{"formula": "Ni2Sr2Si3", "sg": "Cmcm", "xc": "ML-r2SCAN", "remark": "probably metallic, and in good metals electrons carry most of the heat", "minimum lattice thermal conductivity [W m⁻¹ K⁻¹]": 0.89}
{"formula": "Ir7Fe3", "sg": "C2/m", "xc": "ML-r2SCAN", "remark": "probably metallic, and in good metals electrons carry most of the heat", "minimum lattice thermal conductivity [W m⁻¹ K⁻¹]": 1.09}
{"formula": "Er3CoSi3", "sg": "C2/m", "xc": "ML-r2SCAN", "remark": "probably metallic, and in good metals electrons carry most of the heat", "minimum lattice thermal conductivity [W m⁻¹ K⁻¹]": 0.87}
{"formula": "Li3VFe3B8O20", "sg": "P-1", "xc": "ML-r2SCAN+U", "minimum lattice thermal conductivity [W m⁻¹ K⁻¹]": 1.95}
{"formula": "ScOF", "sg": "Fddd", "xc": "ML-r2SCAN", "minimum lattice thermal conductivity [W m⁻¹ K⁻¹]": 1.75}
{"formula": "LaZn4SiRh6", "sg": "Cmmm", "xc": "ML-r2SCAN", "remark": "probably metallic, and in good metals electrons carry most of the heat", "minimum lattice thermal conductivity [W m⁻¹ K⁻¹]": 0.95}
{"formula": "NiAuCu2S4", "sg": "I-42m", "xc": "ML-r2SCAN", "remark": "probably metallic, and in good metals electrons carry most of the heat", "minimum lattice thermal conductivity [W m⁻¹ K⁻¹]": 0.639}
{"formula": "CsNiH9Ti2O10", "sg": "P-1", "xc": "ML-r2SCAN+U", "minimum lattice thermal conductivity [W m⁻¹ K⁻¹]": 1.09}
{"formula": "RhCaSr2O6", "sg": "Fm-3m", "xc": "ML-r2SCAN", "minimum lattice thermal conductivity [W m⁻¹ K⁻¹]": 1.23}
{"formula": "Cu2AgSbO4", "sg": "Pmn2_1", "xc": "ML-r2SCAN", "remark": "probably metallic, and in good metals electrons carry most of the heat", "minimum lattice thermal conductivity [W m⁻¹ K⁻¹]": 0.704}
{"formula": "Au4Al4Sr3", "sg": "Immm", "xc": "ML-r2SCAN", "remark": "probably metallic, and in good metals electrons carry most of the heat", "minimum lattice thermal conductivity [W m⁻¹ K⁻¹]": 0.512}
{"formula": "Ge2O7S", "sg": "Pmn2_1", "xc": "ML-r2SCAN+rVV10", "minimum lattice thermal conductivity [W m⁻¹ K⁻¹]": 0.752}
{"formula": "NbO", "sg": "I4_1/amd", "xc": "ML-r2SCAN", "remark": "probably metallic, and in good metals electrons carry most of the heat", "minimum lattice thermal conductivity [W m⁻¹ K⁻¹]": 1.71}
{"formula": "TaCa5N4F2", "sg": "Amm2", "xc": "ML-r2SCAN", "remark": "probably metallic, and in good metals electrons carry most of the heat", "minimum lattice thermal conductivity [W m⁻¹ K⁻¹]": 0.99}
{"formula": "Sr2CrN3", "sg": "P-1", "xc": "ML-r2SCAN", "minimum lattice thermal conductivity [W m⁻¹ K⁻¹]": 1.08}
{"formula": "C8H12I4", "sg": "P2_1/c", "xc": "ML-r2SCAN+rVV10", "minimum lattice thermal conductivity [W m⁻¹ K⁻¹]": 0.467}